Rough figures, taken from calculations and perturbed at random

α-Al2O3, C in place of one Al atom paired with substitutional F on the O sublattice by approximate HSE06 (remark: C_Al–F_O can rearrange into a lower defect) -> +3/+2 level below the conduction band minimum 8.1 eV
HfO2 (space group Pca21), nearest-neighbour pair of Y occupying one Hf site and substitutional F on the O site by approximate HSE06 -> 0/-2 charge-state transition energy above the VBM 5.11 eV
bulk hexagonal BN, Sb_i carrying total charge -1 by approximate HSE06 (remark: The lowest form's or the saddle's largest moves, in the smaller cell and then in HSE06, add up to over 0.8 Å, so HSE06's value is less sure) -> migration barrier (within the (0 0 1) plane) 0.19 eV
Ni (nickel), vanadium–vacancy pair moving on the nickel sublattice by approximate DFT-r2SCAN -> migration barrier for 3D diffusion 1.27 eV
wurtzite AlN (space group P63mc), Ca on Al's site next to S on N's site by approximate HSE06 -> energy lowering upon pairing, Ca_Al(+1) + S_N(+1) → Ca_Al–S_N(+2) -0.08 eV
HfZrO4 (space group Pc), La at a site normally held by Hf with Si at a site normally held by Hf as its nearest neighbour, an ordered alloy by approximate HSE06 (remark: La_Hf–Si_Hf(-1) can rearrange into a lower defect; some electrons of La_Hf–Si_Hf(-3) may be the host's own) -> -1/-3 level, VBM-referenced 5.24 eV
2H-MoS2 (space group P63/mmc), F at a S site paired with interstitial H by approximate HSE06 -> binding energy of the complex formed via F_S(+1) + H_i(+1) → F_S–H_i(+2) -0.1 eV
germanium, mobile interstitial Si in the 0 charge state by approximate HSE06 -> migration energy (in all three dimensions) 0.65 eV
wurtzite GaN, As on N's site next to interstitial Be by approximate HSE06 (remark: the host may rearrange around As_N–Be_i(0)) -> binding energy (positive if they attract) (As_N(0) + Be_i(+2) + 2 e⁻ → As_N–Be_i(0)) 0.65 eV
monoclinic ZrO2, vacancy left by a missing O atom immediately neighbouring Cl substituting for O by approximate HSE06 -> binding energy, neutral complex from neutral partners 0.68 eV
hexagonal La2O3 (space group P-3m1), Sr occupying one La site and N substituting for O side by side by approximate HSE06 (remark: the host may rearrange around N_O–Sr_La(0)) -> binding energy for all-neutral constituents 1.81 eV
quartz (SiO2) (space group P3221), Li atom at an interstitial site beside C replacing an O atom by approximate HSE06 -> (0/-1) level measured from the valence band maximum 3.74 eV
3C-SiC, Al substituting for Si paired with a missing Si atom by approximate HSE06 (remark: Al_Si–v_Si(-1) can rearrange into a lower defect; Al_Si–v_Si can rearrange into a lower defect; v_Si can rearrange into a lower defect) -> binding energy (positive if they attract) (Al_Si(-1) + v_Si(0) → Al_Si–v_Si(-1)) -0.14 eV
InGaZnO4 (space group P2/m), tin in place of one indium atom beside a nitrogen atom occupying an oxygen site, an ordered alloy by approximate HSE06 -> binding energy (positive if they attract) (between neutral defects) 1.77 eV
rock-salt MgO, B interstitial, q = +3 by approximate r2SCAN -> migration barrier (in all three dimensions) 2.51 eV
Ga2O3 (space group C2/m), Ti migration by the interstitial mechanism, β-phase, charge +2 by approximate HSE06 (remark: In r2SCAN a form with the displaced host atom further from the guest, or the host further rearranged, lies up to 0.2 eV below the lowest compact form; In r2SCAN, at the highest saddle, a mostly filled level lies 0.21 eV above the host's conduction edge, so with that method's gap the defect may not hold this charge there; The program warned of excitonic_instability at the lowest form or on the highest hop, so an electronic state may not be the lowest; At the highest saddle the closed shell isn't the lowest electronic state) -> hopping barrier for long-range diffusion (along [0 0 1]) 1.69 eV